Estimates for ideal, clean interfaces

| Formula | Method | Remark | Interfacial work of separation [J/m²] |
|---|---|---|---|
| Os(0001) coating on Mo2N(101) | ML-estimated r²SCAN+rVV10 | this method has passed no lab check, and failed one on pairs that react | 4.53 |
| SnSe(100) [Pnma]/rhombohedral RbTbS2(10-14) | ML-estimated r²SCAN+rVV10 | - | 0.55 |
| CuAu(101) coating on Ti2N(111) | ML-estimated r²SCAN+rVV10 | this method has passed no lab check, and failed one on pairs that react | 2.6 |
| hexagonal CaIn2P2(0001)/fergusonite PrNbO4(22-1) | ML-estimated r²SCAN+rVV10 | - | 1.07 |
| R-3c Al2O3(0001) on P-421m BaS3(100) | ML-estimated r²SCAN+rVV10 | - | 1.02 |
| P63/mmc Li3P(10-10) on P63/m Si3N4(10-10) | ML-estimated r²SCAN+rVV10 | - | 2.3 |
| tetragonal Hf5Te4(110)/orthorhombic YSi(010) | ML-estimated r²SCAN+rVV10 | - | 1.19 |
| rhombohedral As(0001)/cubic SrTiO3(100) | ML-estimated r²SCAN+rVV10 | this method failed a lab check: work of separation | 0.47 |
| B2 YAg(110)/tetragonal Th2N2Te(101) | ML-estimated r²SCAN+rVV10 | this method failed a lab check: work of separation | 1.24 |
| Pd(001) coating on ZrSi2(001) | ML-estimated r²SCAN+rVV10 | this method has passed no lab check, and failed one on pairs that react | 4.31 |
| I-42d MgSiAs2(101) on Fm-3m CsF(110) | ML-estimated r²SCAN+rVV10 | - | 0.86 |
| Pmmn Ag3Sn(001) on I41/a ZrGeO4(112) | ML-estimated r²SCAN+rVV10 | this method failed a lab check: work of separation | 0.95 |